Machine-learning estimates, not calculations

We ran ML-r2SCAN on Br_int(-1) in zinc-blende GaP and found that its energy barrier for diffusion (excluding formation) is 0.91 eV.
When a single Y atom replacing Hf immediately neighbouring In on the Hf sublattice in monoclinic HfO2 (P21/c) is calculated with ML-estimated HSE06, the binding energy of the complex formed via In_Hf(-1) + Y_Hf(-1) → In_Hf–Y_Hf(-2) is -0.15 eV.
We ran ML-estimated HSE06 on a complex of N at a site normally held by C and Bi substituting for C at nearest-neighbour separation in 3C-SiC (F-43m) (remark: shallow levels aren't counted) and found that its +2/+1 thermodynamic level (from VBM) is 1.7 eV.
We ran estimated HSE06 on a complex of N at an interstitial site and a single Mg atom replacing Al at nearest-neighbour separation in wurtzite AlN (remark: shallow levels aren't counted) and found that its energy of the 0/-1 transition below the conduction band bottom is 2.74 eV.
We ran surrogate HSE06 on Mg on Si's site next to interstitial Be in alpha-quartz SiO2 (P3221) and found that its binding energy, neutral complex from neutral partners is 8.78 eV.
When La substituting for Zr paired with interstitial O in monoclinic ZrO2 is calculated with estimated HSE06 (remark: shallow levels aren't counted), the energy of the +2/+1 transition below the conduction band bottom is 4.65 eV.
When the Mo-on-W substitution next to one Be atom in an interstitial position in 2H-WSe2 is calculated with ML-predicted HSE06, the association energy for Mo_W(0) + Be_i(+2) → Mo_W–Be_i(+2) is -0.05 eV.
We ran ML-estimated HSE06 on the 1NN complex of one O atom in place of a host Ge atom with the I_Ge substitutional defect in zinc-blende SiGe (an ordered alloy) and found that its fixed-charge binding energy (q = -1) is 1.81 eV.